Predictions of a model fitted to DFT for materials that may not exist (not calculations)

Task: estimate the ML model of the study of a defect (r2SCAN+rVV10, against HSE06's band edges) result for the H interstitial in GeSi7C8 in P3m1 (remark: further charges may be stable).
Answer: E_form (mid-gap Fermi level, growth conditions favoring the defect) 2.94 eV

Task: estimate the ML model of the study of a defect (r2SCAN+rVV10, against HSE06's band edges, with one trapped carrier's self-interaction removed) result for F on S's site in KYCd2S4 in R3m (remark: further charges may be stable).
Answer: E_form (mid-gap Fermi level, growth conditions favoring the defect) 0.81 eV

Q: What does ML-r2SCAN with HSE06 band edges give for Pb-site In in Pb4AgCs3 in Pmmn (growth conditions giving the lowest defect formation energy) (remark: further charges may be stable)?
A: The defect formation energy E^f for a mid-gap Fermi level is 0.37 eV.

Q: What does ML-r2SCAN+rVV10 with HSE06 band edges give for Al-site W in Al2GaTe3 in C2/m (growth conditions giving the lowest defect formation energy) (remark: further charges may be stable)?
A: The defect formation energy E^f for a mid-gap Fermi level is 2.96 eV.

Task: estimate the ML-r2SCAN+rVV10 with HSE06 band edges result for S-site Br in InSbS3 in Cmc2_1 (growth conditions giving the lowest defect formation energy) (remark: further charges may be stable).
Answer: defect formation energy E^f for a mid-gap Fermi level 0.44 eV

Q: What does ML-r2SCAN with HSE06 band edges give for Ge-site Li in Cd2GeB2S6O in Imma (growth conditions giving the lowest defect formation energy) (remark: further charges may be stable)?
A: The defect formation energy E^f for a mid-gap Fermi level is 2.19 eV.

Task: estimate the ML-r2SCAN with HSE06 band edges result for Mn on Ca's site in Ca4Si2O7Br2 in P21/c (in the growth that favours it most) (remark: further charges may be stable).
Answer: defect formation energy E^f for a mid-gap Fermi level 0.33 eV

Q: What does ML-r2SCAN with HSE06 band edges give for As-site C in MgAs2 in I4_122 (growth conditions giving the lowest defect formation energy) (remark: further charges may be stable)?
A: The defect formation energy E^f for a mid-gap Fermi level is 3.29 eV.

Task: estimate the ML-r2SCAN with HSE06 band edges result for Mg on Al's site in AlAsO4 in P3121 (in the growth that favours it most) (remark: further charges may be stable).
Answer: defect formation energy E^f for a mid-gap Fermi level 1.41 eV

Task: estimate the ML-r2SCAN+rVV10 with HSE06 band edges result for Sn-site Al in SnZnAg2Te4 in I-4 (growth conditions giving the lowest defect formation energy) (remark: further charges may be stable).
Answer: defect formation energy E^f for a mid-gap Fermi level 0.07 eV

Task: estimate the ML-r2SCAN with HSE06 band edges result for interstitial K in KDyO2 in R-3m (in the growth that favours it most) (remark: further charges may be stable).
Answer: defect formation energy E^f for a mid-gap Fermi level 2.96 eV

Task: estimate the ML model of the study of a defect (r2SCAN, against HSE06's band edges) result for the H interstitial in Lu2Si2O7 in P4_12_12 (remark: further charges may be stable).
Answer: E_form (mid-gap Fermi level, growth conditions favoring the defect) 1.31 eV

Task: estimate the ML model of the study of a defect (r2SCAN+rVV10, against HSE06's band edges) result for the C interstitial in Bi4As2Se3 in P-3m1 (remark: further charges may be stable).
Answer: E_form (mid-gap Fermi level, growth conditions favoring the defect) 3.08 eV

Q: What does an ML model of the study of a defect (r2SCAN+rVV10, against HSE06's band edges) give for the Ni interstitial in GaHgSbTe in R3m (remark: further charges may be stable)?
A: The E_form (mid-gap Fermi level, growth conditions favoring the defect) is 1.77 eV.

Q: What does an ML model of the study of a defect (r2SCAN, against HSE06's band edges) give for the H interstitial in InY3O6 in R-3 (remark: further charges may be stable)?
A: The E_form (mid-gap Fermi level, growth conditions favoring the defect) is 0.90 eV.

Q: What does an ML model of the study of a defect (r2SCAN, against HSE06's band edges, with one trapped carrier's self-interaction removed) give for the Sc interstitial in TaYO4 in C2/c (remark: further charges may be stable)?
A: The E_form (mid-gap Fermi level, growth conditions favoring the defect) is 1.06 eV.